Surrogate-model predictions

When the cubic CoCr₂O₄(100)/cubic CuBr(100) interface is calculated with ML-estimated r2SCAN+rVV10, the work of separation W_sep is 1.09 J m⁻².
When the tetragonal RuO₂(100)/rhombohedral KDyS₂(101̄4) interface is calculated with ML-estimated r2SCAN+rVV10 (remark: this method failed a lab check: work of separation), the work of separation W_sep is 1 J m⁻².